Output of a DFT surrogate (not first-principles results)

At the ML-GW (G₀W₀@r2SCAN) level, ScBi2O4Br (P4/mmm) shows an estimated smallest same-k valence-to-conduction gap with SOC of 3.08 eV.
According to ML-r²SCAN, PdMoO4 (C2/c) has an estimated smallest same-k valence-to-conduction gap with SOC of 1.40 eV.
At the ML-r²SCAN level, FrSbF6 (Fm-3m) shows an estimated smallest same-k valence-to-conduction gap with SOC of 6.36 eV.
At the ML-HSE06 level, FrBaTaS4 (P-1) shows an estimated smallest same-k valence-to-conduction gap with SOC of 3.51 eV.
At the ML-r2SCAN+rVV10 level, C24H20N2O6 (P-1) shows an estimated smallest same-k valence-to-conduction gap with SOC of 2.58 eV.
According to ML-r2SCAN+rVV10, Ca2I3F (C2/m) has an estimated smallest same-k valence-to-conduction gap with SOC of 3.87 eV.
At the ML-HSE06 level, Na3Hf3UBN8 (P-1) shows an estimated smallest same-k valence-to-conduction gap with SOC of 2.44 eV.
According to ML-r²SCAN, Ta2RuNiSn2 (I-42d) has an estimated smallest same-k valence-to-conduction gap with SOC of 0.72 eV.
According to ML-HSE06, SrGaIO6 (P312) has an estimated smallest same-k valence-to-conduction gap with SOC of 4.76 eV.
According to ML-HSE06, Ir2Pt3P10 (P-3m1) has an estimated smallest same-k valence-to-conduction gap with SOC of 1.11 eV.
According to ML-r2SCAN+rVV10, C6H4S2O7Mo (C2) has an estimated smallest same-k valence-to-conduction gap with SOC of 2.06 eV.
According to ML-HSE06, CsRbNaSb (P-3m1) has an estimated smallest same-k valence-to-conduction gap with SOC of 0.85 eV.
According to ML-HSE06, LiScNiSn (F-43m) has an estimated smallest same-k valence-to-conduction gap with SOC of 1.24 eV.
At the ML-HSE06 level, Na2Y2SeS3 (P3m1) shows an estimated smallest same-k valence-to-conduction gap with SOC of 3.49 eV.
According to ML-GW (G₀W₀@r2SCAN), praseodymium orthogallate (Pnma) (remark: 4f levels left out) has an estimated smallest same-k valence-to-conduction gap with SOC of 6.12 eV.
At the ML-r2SCAN+rVV10 level, Cs4ZnBi2 (P1) shows an estimated smallest same-k valence-to-conduction gap with SOC of 0.70 eV.
At the ML-HSE06 level, Hg2CdS3 (C2) shows an estimated smallest same-k valence-to-conduction gap with SOC of 1.55 eV.
At the ML-r2SCAN+rVV10 level, PtClBr3 (Cc) shows an estimated smallest same-k valence-to-conduction gap with SOC of 1.23 eV.
According to ML-HSE06, Cs2KGaIr3F15 (P212121) has an estimated smallest same-k valence-to-conduction gap with SOC of 3.54 eV.
At the ML-r²SCAN level, NaBrF6 (R-3) shows an estimated smallest same-k valence-to-conduction gap with SOC of 4.11 eV.
At the ML-r2SCAN+rVV10 level, BaCdThTe4 (Ama2) shows an estimated smallest same-k valence-to-conduction gap with SOC of 1.16 eV.
According to ML-r²SCAN, Sr3Mg6Si4TeO20 (C2/m) has an estimated smallest same-k valence-to-conduction gap with SOC of 4.38 eV.
At the ML-r²SCAN level, strontium orthoplumbate (R3) shows an estimated smallest same-k valence-to-conduction gap with SOC of 2.10 eV.
At the ML-HSE06 level, LiAc4AuO8 (Cmmm) shows an estimated smallest same-k valence-to-conduction gap with SOC of 3.19 eV.
At the ML-r2SCAN+rVV10 level, RbZnO (Pmma) shows an estimated smallest same-k valence-to-conduction gap with SOC of 1.29 eV.
At the ML-r2SCAN+rVV10 level, potassium dichloroargentate(I) (Cmcm) shows an estimated smallest same-k valence-to-conduction gap with SOC of 2.76 eV.
At the ML-HSE06 level, Li3Gd3W2O12 (Ia-3d) shows an estimated smallest same-k valence-to-conduction gap with SOC of 4.64 eV.
According to ML-HSE06, RaNiH6 (R-3m) has an estimated smallest same-k valence-to-conduction gap with SOC of 3.77 eV.
At the ML-r²SCAN level, ordered MgTe0.5S0.5 (R-3m) shows an estimated smallest same-k valence-to-conduction gap with SOC of 1.87 eV.
At the ML-r2SCAN+rVV10 level, CaPSe3 (P2_1/c) shows an estimated smallest same-k valence-to-conduction gap with SOC of 2.60 eV.
According to ML-r²SCAN, K3AgPt2O6 (C2/m) has an estimated smallest same-k valence-to-conduction gap with SOC of 1.66 eV.
According to ML-r2SCAN+rVV10, SnTe2 (P21/c) has an estimated smallest same-k valence-to-conduction gap with SOC of 0.63 eV.